Estimated by a model fitted to DFT

Task: estimate the ML-estimated HSE06 result for the C_O–C_Ga pair in monoclinic gallium oxide (remark: shallow levels aren't counted).
Answer: (+/3+) transition level above the valence band 2.5 eV

Task: estimate the ML-HSE06 result for the vanadium interstitial complexed with the N interstitial in monoclinic hafnium oxide (#14) (remark: shallow levels aren't counted).
Answer: (+/2+) double donor level above the valence band 2.7 eV